Neural-network predictions for possibly hypothetical materials (not calculations)

formula	space group	functional	result
monolayer PbI2 on Ti(11-20)	-	ML-r²SCAN+rVV10	unrelaxed work of adhesion 3.18 J/m²
TaFe8Tc3Pd6Rh4	Cm	ML-r2SCAN	formation energy -0.11 eV atom⁻¹